Estimated by a model fitted to DFT

Formula  Space group  Case  Theory  Remark  (+/0) defect level above the top of the valence band [eV]
α-quartz SiO2  P3221  Cd on Si's site next to P on Si's site  ML-estimated HSE  shallow levels aren't counted  0.88